Estimates for ideal, clean interfaces

Task: estimate the estimated r2SCAN+rVV10 result for a monoclinic Pt3Si (11-1)/cubic Co2MnGa (100) junction.
Answer: work of separation (WoS) 4.27 J m-2

Q: What does estimated r2SCAN+rVV10 give for a tetragonal NbAs (001)/β-PbF2 (111) junction (remark: this method failed a lab check: work of separation)?
A: The work of separation (WoS) is 1.27 J m-2.

Q: What does estimated r2SCAN+rVV10 give for Pnnm PtGe2(110) on Pnma CaSnO3(010) (remark: this method failed a lab check: work of separation)?
A: The work of separation (WoS) is 1.18 J m-2.

Task: estimate the estimated r2SCAN+rVV10 result for a tetragonal ZrAl3 (101)/zinc-blende BeTe (110) junction (remark: this method failed a lab check: work of separation).
Answer: work of separation (WoS) 1.06 J m-2

Q: What does estimated r2SCAN+rVV10 give for P-4m2 AlInAs2(100) [zincblende (110)] on P42/mnm GeO2(110)?
A: The work of separation (WoS) is 0.85 J m-2.

Q: What does estimated r2SCAN+rVV10 give for a trigonal Ag2F (10-10)/fluorite-type NiSi2 (110) junction?
A: The work of separation (WoS) is 1.51 J m-2.

Q: What does estimated r2SCAN+rVV10 give for a trigonal HfSe2 (0001)/hexagonal SrCuAs (0001) junction?
A: The work of separation (WoS) is 0.85 J m-2.

Task: estimate the estimated r2SCAN+rVV10 result for a MAX-phase Zr2InN (0001)/half-Heusler ZrCoBi (110) junction (remark: this method failed a lab check: work of separation).
Answer: work of separation (WoS) 3.15 J m-2

Q: What does estimated r2SCAN+rVV10 give for R-3m Ti5Al2C3(0001) on Pm-3m TlCl(110) (remark: this method failed a lab check: work of separation)?
A: The work of separation (WoS) is 1.85 J m-2.

Q: What does estimated r2SCAN+rVV10 give for a rock-salt GdSb (100)/monoclinic LuNbO4 (110) junction (remark: this method failed a lab check: work of separation)?
A: The work of separation (WoS) is 1.19 J m-2.

Q: What does estimated r2SCAN+rVV10 give for a perovskite LaRhO3 (110)/orthorhombic FeP2 (001) junction?
A: The work of separation (WoS) is 3.03 J m-2.

Task: estimate the estimated r2SCAN+rVV10 result for a cubic FeNi3 (111)/hexagonal Li3P (0001) junction (remark: this method failed a lab check: work of separation).
Answer: work of separation (WoS) 1.52 J m-2

Q: What does estimated r2SCAN+rVV10 give for F-43m TiNiSn(110) on Fm-3m SrF2(110)?
A: The work of separation (WoS) is 0.99 J m-2.

Q: What does estimated r2SCAN+rVV10 give for Cmcm Nb2B3(010) on P4/mmm TaRu(111)?
A: The work of separation (WoS) is 4.4 J m-2.

Task: estimate the estimated r2SCAN+rVV10 result for R3c BiFeO3(11-20) on I-42m Cu2WS4(001).
Answer: work of separation (WoS) 0.4 J m-2

Task: estimate the estimated r2SCAN+rVV10 result for P-31m InSiTe3(0001) on P-3m1 Li2CeP2(0001).
Answer: work of separation (WoS) 0.51 J m-2